Machine-learning estimates, not calculations

Ge2Sb2Te5(0001) covered by CaAgAs(0001); ML-r2SCAN+rVV10; work of interfacial separation: 0.59 J/m²
TlI(001) covered by hexagonal BN(0001); ML-r2SCAN+rVV10; work of interfacial separation: 0.27 J/m²
Bi2O2Te(103) covered by VB(010); ML-r2SCAN+rVV10 (remark: this method failed a lab check: work of separation); work of interfacial separation: 2.98 J/m²
Pr2O2Te(103) covered by cubic CdSe(110); ML-r2SCAN+rVV10; work of interfacial separation: 0.63 J/m²
La(001)/delafossite-structured PdCoO2(01−12); ML-r2SCAN+rVV10 (remark: this method has passed no lab check, and failed one on pairs that react); work of separation (WoS): 3.14 J/m²
Co2Si(001) covered by Al(111); ML-r2SCAN+rVV10; work of interfacial separation: 3.68 J/m²
P63/mmc Co(10-11) on P21/m Ta2Se3(10-1); ML-r2SCAN+rVV10; work of interfacial separation: 1.55 J/m²
BeTe(110) covered by YCuO2(11-20); ML-r2SCAN+rVV10; work of interfacial separation: 0.76 J/m²
Y2C(0001) covered by Sc3InN(111); ML-r2SCAN+rVV10; work of interfacial separation: 2.79 J/m²
Ru(10-10) covered by Mo2N(001); ML-r2SCAN+rVV10; work of interfacial separation: 4.36 J/m²
TbMg(110) covered by WC(11-20); ML-r2SCAN+rVV10; work of interfacial separation: 3.18 J/m²
Ga(010)/Nb-terminated 211 MAX-structured Nb2AlC(0001); ML-r2SCAN+rVV10 (remark: this method has passed no lab check, and failed one on pairs that react); work of separation (WoS): 3.92 J/m²
Pm-3m NdCd(110) on Pnma Ir3Si4(100); ML-r2SCAN+rVV10; work of interfacial separation: 2.71 J/m²
Sb(0001)/Al-terminated 312 MAX-structured Ti3AlC2(0001); ML-r2SCAN+rVV10 (remark: this method has passed no lab check, and failed one on pairs that react); work of separation (WoS): 0.87 J/m²
PtAl(100) covered by ZrB2(10-11); ML-r2SCAN+rVV10; work of interfacial separation: 3.03 J/m²
IrO2(100) covered by LuRh2(100); ML-r2SCAN+rVV10; work of interfacial separation: 4.77 J/m²
Cu2HgSiTe4(110) covered by TaSb2(001); ML-r2SCAN+rVV10 (remark: this method failed a lab check: work of separation); work of interfacial separation: 1.51 J/m²
Im-3m Cr(110) on Fm-3m ErAs(100); ML-r2SCAN+rVV10; work of interfacial separation: 2.35 J/m²
P63/mmc V2GaC(0001) on P63mc MoN(10-11); ML-r2SCAN+rVV10; work of interfacial separation: 4.86 J/m²
R-3m Y2C(0001) on Pnma BaBr2(001); ML-r2SCAN+rVV10 (remark: this method failed a lab check: work of separation); work of interfacial separation: 0.85 J/m²
TaC(100) covered by RhSi(100); ML-r2SCAN+rVV10; work of interfacial separation: 2.78 J/m²
Rh2O3(001) covered by β-W(110); ML-r2SCAN+rVV10 (remark: this method failed a lab check: work of separation); work of interfacial separation: 5.36 J/m²
bcc W(100) covered by DyH2(111); ML-r2SCAN+rVV10; work of interfacial separation: 3.02 J/m²
FePt(100) covered by ErMg(111); ML-r2SCAN+rVV10; work of interfacial separation: 3.9 J/m²